Estimated by a model fitted to DFT

P6_3/mcm Zr5Si3(10-10)/Pnnm PtGe2(010) interface | ML-r2SCAN+rVV10 | work of separation (WoS) 3.12 J/m²
Fm-3m MgO(100)/R-3m Cs2O(10-14) interface | ML-r2SCAN+rVV10 | work of separation (WoS) 0.6 J/m²
P-62m NaO(10-10)/Fm-3m Mg2Ge(110) interface | ML-r2SCAN+rVV10 | work of separation (WoS) 1.42 J/m²
SiC(10−10) (4H structure)–Al3Sc(111) interface | ML-r2SCAN+rVV10 (remark: this method failed its lab check) | interfacial cleavage energy 2.98 J/m²
I4/mcm W5Si3(101)/Pm-3m TiIr3(111) interface | ML-r2SCAN+rVV10 | work of separation (WoS) 5.16 J/m²
Cmcm ZrSi2(001)/Pnnm CaBr2(010) interface | ML-r2SCAN+rVV10 (remark: this method failed a lab check: work of separation) | work of separation (WoS) 0.41 J/m²
TiAl(101) on YPO4(100) (zircon structure) | ML-r2SCAN+rVV10 (remark: this method failed a lab check: a work of adhesion's change between two substrates) | interfacial cleavage energy 0.98 J/m²
Pm-3m ScPt3(111)/Fm-3m Co2FeSi(110) interface | ML-r2SCAN+rVV10 | work of separation (WoS) 3.88 J/m²